the rhombohedral Pd₃S₄ (0001) surface (R3̄m) was studied in ML-RPBE, where its H adsorption energy (RPBE) equals 0.1 eV.

The (110) surface of Ni2TiAl (Fm-3m) was studied in an ML model of the study of adsorption in HSE06+D4 (starting from r2SCAN's structures), where its ΔE_ads of H (HSE06-D4) equals -1.0 eV.

Within ML-RPBE, the trigonal Ca₂CuIn (112̄0) surface (P3̄m1) is found to have a CH₃ adsorption energy using the revised PBE functional of Hammer, Hansen and Nørskov of 0.4 eV.

Within ML-RPBE, the orthorhombic BiGeRu₁₀ (1 3 1) surface (Cmmm) is found to have a H adsorption energy (RPBE) of -0.5 eV.

Within ML-RPBE, the monoclinic Cu₃Y₂Zn₂ (1 3 1̄) surface (C2/m) is found to have a N adsorption energy (RPBE) of -1.2 eV.

Within ML-RPBE, the (041) surface of Au2NiB6 (Pbam) is found to have an O adsorption energy (RPBE) of -0.7 eV.

Within ML-BEEF-vdW, on RPBE's structures, the (104) surface of Bi4AgPb3 (P4/mmm) is found to have a BEEF-vdW oxygen adsorption energy E_ads of 0.8 eV.

Within an ML model of the study of adsorption in HSE06 (starting from r2SCAN+rVV10's structures), the tetragonal Co₁₀In₃Mn₂Pd₃Rh₂ (0 0 1) surface (P4/mmm) is found to have a HSE06 adsorption energy of O of 1.2 eV.